Estimates, from a fitted model

# ML-estimated c-axis length [Å]; ML-estimated Debye temperature θ_D [K]
Sm$_{2}$Co$_{6}$Ge$_{3}$ (space group P-62m), 5.48 350
Mg$_{2}$Ni$_{2}$O$_{9}$Ta$_{2}$ (space group P-3c1), 12.47 500
ErCa12 (space group I4/mmm), 11.01 210
LaAsS$_{4}$ (space group I4$_{1}$/acd), 13.02 260
Pr$_{10}$Ga$_{5}$Br$_{4}$ (space group I4/mcm), 11.72 220
CsCeTe$_{2}$ (space group R-3m), 24.48 140
Ce5Sn3Cl (space group P63/mcm), 7.50 200
Ho$_{2}$InSi$_{2}$ (space group P4/mbm), 4.246 290
Sm$_{3}$WO$_{6}$F$_{3}$ (space group P6$_{3}$/m), 6.47 380
LiTaS2 (space group P63/mmc), 12.19 370
RhAlGe (space group P4/nmm), 5.38 360
Na$_{2}$Sr$_{6}$V$_{2}$Ru$_{2}$O$_{17}$ (space group P6$_{3}$/mmc), 14.22 390
MgSrIn (space group P-62m), 6.77 220
CoPbF$_{6}$ (space group R-3), 14.22 250
MnSbGaTe$_{4}$ (space group I-42m), 16.82 170
MgBi$_{1.8}$Fe$_{0.2}$O$_{6}$ (space group P4$_{2}$/mnm), 9.06 410
CaAl$_{0.15}$In$_{1.85}$Si$_{2}$ (space group P-3m1), 8.67 300
ZrMgF$_{6}$ (space group R-3), 11.13 430
LaCdPd (space group P-62m), 3.619 190
Ni$_{0.6}$Zn$_{0.4}$S (space group P6$_{3}$/mmc), 9.48 310
Ru$_{0.2}$Ni$_{0.8}$ (space group P6$_{3}$/mmc), 4.978 440
ordered CdSn$_{0.5}$Ge$_{0.5}$P$_{2}$ (space group I-4), 11.18 310
LuSI (space group P4/nmm), 14.09 160
Nb0.1V0.9Te (space group P63/mmc), 8.06 250
La0.9Nd0.1Fe2Si2 (space group I4/mmm), 11.31 410
Gd0.1Y0.9Bi2IO4 (space group P4/mmm), 9.90 260
SrWAsO (space group P4/nmm), 12.38 270
SrCdSn (space group P6$_{3}$/mmc), 8.25 220
Ca$_{3}$SmIr$_{2}$O$_{9}$ (space group P6$_{3}$/mmc), 9.14 390
Cs$_{2}$Sb$_{4}$Mn$_{3}$O$_{14}$ (space group P4/n), 9.85 320
C4Cl2O4Te (space group P42/mnm), 8.24 190
tetragonal TaCoO4 (space group I4_1/amd), 7.71 470